Machine-learning estimates, not calculations

* monoclinic YTaO$_4$(001)/cubic CaO(100) stack: ML-predicted r2SCAN+rVV10 work of separation 1.02 J/m²
* C15 YPt$_2$(111)/cubic K$_2$Pt(111) stack: ML-predicted r2SCAN+rVV10 (remark: this method failed a lab check: work of separation) work of separation 1.57 J/m²
* hexagonal WSe$_2$(0001)/rhombohedral CuAlO$_2$(11$\bar{2}$0) stack: ML-predicted r2SCAN+rVV10 work of separation 0.44 J/m²
* Cmcm ZrSi(001) on P63/mmc Ru(10-11): ML-predicted r2SCAN+rVV10 work of separation 4.75 J/m²
* tetragonal Pt$_3$Ge(112)/cubic Ba$_3$SnO(110) stack: ML-predicted r2SCAN+rVV10 work of separation 2.52 J/m²
* cubic ZrC(100)/α-MoGe$_2$(001) stack: ML-predicted r2SCAN+rVV10 work of separation 2.64 J/m²
* tetragonal TaP(001)/trigonal CaI$_2$(0001) stack: ML-predicted r2SCAN+rVV10 (remark: this method failed a lab check: work of separation) work of separation 0.47 J/m²
* Ti(0001) coating on Ta-ended Ta$_2$N(0001) (ε-Fe2N type): ML-predicted r2SCAN+rVV10 (remark: this method has passed no lab check, and failed one on pairs that react) work of separation 5.13 J/m²
* trigonal Ti$_3$O(0001)/cubic YPt$_3$(111) stack: ML-predicted r2SCAN+rVV10 work of separation 5.19 J/m²
* P-3m1 TiS2(0001) on R-3m KLuS2(10-11): ML-predicted r2SCAN+rVV10 work of separation 0.29 J/m²
* hexagonal Nb$_2$AlC(0001)/L12 VRh$_3$(100) stack: ML-predicted r2SCAN+rVV10 work of separation 5.81 J/m²
* Pm-3n W(100) on P4/nmm HfSiS(001): ML-predicted r2SCAN+rVV10 work of separation 2.53 J/m²